* HfNbCrAs4Pd (R-3m): ML-r2SCAN meta-GGA bulk modulus under hydrostatic loading 120 GPa